# Properties predicted by machine learning for possibly hypothetical materials (not calculations)

crystal, space group, system, functional, remark, result
Zn(0001) on Ni2Si(101) (Co2Si structure), -, -, ML-r²SCAN+rVV10, this method failed a lab check, θc 0 °
RaCu2GeS4, P3121, "Sc on Ra's site, in the growth that favours it most", ML-r²SCAN with HSE06 band edges, further charges may be stable, defect formation energy at the valence band maximum (q = 0) 2.4 eV